Rough figures, taken from calculations and perturbed at random

baddeleyite-type HfO2, zirconium–titanium complex (Zr_Hf–Ti_Hf); approximate HSE06 hybrid DFT; binding energy (positive if they attract) (Ti_Hf(+1) + Zr_Hf(0) → Ti_Hf–Zr_Hf(+1)): -0.11 eV
cubic GaP, vacancy–silicon complex (V_P–Si_Ga); approximate HSE06 hybrid DFT (remark: Si_Ga–v_P can rearrange into a lower defect; v_P can rearrange into a lower defect); binding energy (positive if they attract) (between neutral defects): 1.25 eV
wurtzite GaN [P63mc, hexagonal], lithium–boron complex (Li_Ga–B_Ga); approximate HSE06 hybrid DFT (remark: the host may rearrange around B_Ga–Li_Ga(+2)); binding energy (positive if they attract) (B_Ga(+1) + Li_Ga(+1) → B_Ga–Li_Ga(+2)): 0.73 eV
diamond cubic Si [Fd-3m, cubic], hydrogen–silver complex (H_i–Ag_Si); approximate HSE06 hybrid DFT; binding energy (positive if they attract) (Ag_Si(-1) + H_i(+1) → Ag_Si–H_i(0)): 1.65 eV